Surrogate-model predictions

estimated r²SCAN+rVV10 run on CoSn(101̄0)/InI(111) (remark: this method failed a lab check: work of separation) finished: work of separation = 1.15 J/m²
estimated r²SCAN+rVV10 run on MgTiO₃(0001)/ZnCr₂O₄(100) finished: work of separation = 2.17 J/m²
estimated r²SCAN+rVV10 run on NbP(001)/Ni₃B(001) finished: work of separation = 4.64 J/m²
estimated r²SCAN+rVV10 run on cubic La(111)/CuGaS₂(101) (remark: this method failed a lab check: work of separation) finished: work of separation = 2.27 J/m²
estimated r²SCAN+rVV10 run on Ir(100)/Ti(0001) finished: work of separation = 7.21 J/m²
estimated r²SCAN+rVV10 run on LuIr₂(110)/Ni(110) finished: work of separation = 3.91 J/m²
estimated r²SCAN+rVV10 run on Ni₃Se₂(101̄1)/δ-NbN(100) finished: work of separation = 1.26 J/m²
estimated r²SCAN+rVV10 run on V(110)–Co-terminated CoSi(111) interface (remark: this method has passed no lab check, and failed one on pairs that react) finished: work of separation = 4.68 J/m²
estimated r²SCAN+rVV10 run on Fm-3m DyH2(111) on R-3 ScCl3(0001) (remark: this method failed a lab check: work of separation) finished: work of separation = 0.47 J/m²
estimated r²SCAN+rVV10 run on Pt₂Te₃(0001)/MoSe₂(0001) (remark: this method failed a lab check: work of separation) finished: work of separation = 0.3 J/m²
estimated r²SCAN+rVV10 run on LiTl(110)/MgWO₄(010) (remark: this method failed a lab check: work of separation) finished: work of separation = 0.88 J/m²
estimated r²SCAN+rVV10 run on Cu₆Sn₅(001)/Cu₃Au(100) finished: work of separation = 2.61 J/m²
estimated r²SCAN+rVV10 run on I4/mcm TiSb2(110) on Ccce AuSn4(001) finished: work of separation = 1.64 J/m²
estimated r²SCAN+rVV10 run on NbO(110)/Sr₃SiO(100) (remark: this method failed a lab check: work of separation) finished: work of separation = 1.74 J/m²
estimated r²SCAN+rVV10 run on cubic TaN(100)/Zr₂InN(0001) finished: work of separation = 3.09 J/m²
estimated r²SCAN+rVV10 run on HfRu(110)/FeF₂(001) (remark: this method failed a lab check: work of separation) finished: work of separation = 2.65 J/m²
estimated r²SCAN+rVV10 run on InGaSb₂(112) [zincblende (110)]/KI(110) finished: work of separation = 0.2 J/m²
estimated r²SCAN+rVV10 run on Hf(0001)–polar orthorhombic hafnia-type ZrO₂(100) interface (remark: this method failed a lab check: a work of adhesion's change between two substrates) finished: work of separation = 2.71 J/m²
estimated r²SCAN+rVV10 run on TaSe₃(001)/Tb₂O₂Te(103) (remark: this method failed a lab check: work of separation) finished: work of separation = 0.64 J/m²
estimated r²SCAN+rVV10 run on I4/mcm Ta2B(001) on P63/mmc CuScO2(11-22) (remark: this method failed a lab check: work of separation) finished: work of separation = 2.98 J/m²
estimated r²SCAN+rVV10 run on CoAl(100)/Ni₂Si(101) finished: work of separation = 5.03 J/m²
estimated r²SCAN+rVV10 run on Pnma Cr3C(011) on I41md TaAs(103) finished: work of separation = 3.57 J/m²
estimated r²SCAN+rVV10 run on Ni(111)/Zr₃AlN(001) finished: work of separation = 4.02 J/m²
estimated r²SCAN+rVV10 run on GdTaO₄(010)/trigonal La₂O₃(0001) finished: work of separation = 1.36 J/m²